Approximate values: calculated results with some random noise added.

For reference, the approximate r2SCAN+rVV10 with HSE06 band edges CBO (MgF₂ − CdZnTe₂) for P42/mnm MgF2(110) on P-4m2 CdZnTe2(100) [zincblende (110)] is 2.59 eV.
The table lists the approximate DFT-r2SCAN E_bind of the vacancy-impurity complex (attractive if > 0) for diffusion of the Si(Nb)-V(Nb) complex in Nb as 0.55 eV.
The approximate HSE06 + SOC number for the VBO (AlAs − GaAs₀.₈₇₅P₀.₁₂₅) of the AlAs/GaAs₁₋ₓPₓ (x = 0.125) heterojunction, strained to GaAs (001) is -0.44 eV.
The ΔE_m ([0 1 0] direction) for Cr migration by the interstitial mechanism in YF3 (Pnma, orthorhombic, charge 0, unpaired electrons: 4), according to approximate DFT-r2SCAN, is about 0.2 eV.
The approximate DFT-HSE06 number for the energy change on moving the impurity from bulk silicon to the interface of Ge on (110) Si with Mg substitution for either Ge or Si at the interface (1.59×10¹⁴ atoms/cm²) is about -0.95 eV.
With approximate r2SCAN with HSE06 band edges, the p-SBH for Er on InP(110) (remark: this method failed a lab check: a barrier's change between two contacts on one III–V crystal; this method failed a lab check: a barrier's change between two nitrides or other such compounds on Si or Ge; 4f levels left out) is about 0.69 eV.
According to approximate PBE0, the E_b (positive = bound) for As(Ge)⁻¹ + V(O)⁰ → (As(Ge)–V(O))⁻¹ for the complex formed by an As atom occupying a Ge lattice site and a vacancy on the O sublattice in rutile GeO₂ (No. 136) equals 1.36 eV.
Using approximate DFT-HSE06, we find that the (+2/0) defect level below the bottom of the conduction band for Hf on Al's site next to interstitial H in θ-Al2O3 (C2/m) is 3.10 eV.
